Learned estimates of DFT results for real and hypothetical materials (not first-principles results).

| Formula | Functional | Remark | Density [g/cm³] |
|---|---|---|---|
| amorphous In7Te93 | ML-r2SCAN+rVV10 | a learned potential made the glass | 5.8 |